A machine-learned model estimated all of the following values to approximate the stated functional; they are not calculations or measurements. Some random noise has been added.

The estimated r2SCAN data give the interface segregation energy (lowest-energy interface site minus semiconductor bulk site) for the B interstitial at the boundary between Si(001) and a film of amorphous SnO2 (remark: an idealized interface; a learned potential made the glass) as -4.1 eV.
We report the estimated r2SCAN minimum segregation energy (interface minus semiconductor interior, at the most favourable site) for substitutional B on the Si site at the buried interface of NbPt2-covered Si(111) (remark: an idealized interface) as about -0.22 eV.
Estimated r2SCAN predicts the interface segregation energy for Mn at an interstitial site at the SiGe(110) face beneath a layer of Ca (fcc) (remark: an idealized interface) to be -0.6 eV.
With the estimated r2SCAN functional, the segregation energy per dopant atom for an interstitial Cu atom at the boundary between Si(001) and a film of amorphous HfSiO4 (remark: an idealized interface; a learned potential made the glass) works out to -0.26 eV.
Checked the estimated r2SCAN interfacial segregation energy (energy at the preferred interface site, taking the semiconductor interior as zero) for an extra Hf atom between lattice sites at the interface that SiGe(110) forms with IrGe (MnP type) (remark: an idealized interface) and got -3.0 eV.
